| compound | symmetry | theory | estimated energy band gap [eV] |
|---|---|---|---|
| tetragonal Th4BaAl5 | I4/m | ML-HSE06 | 0.00 |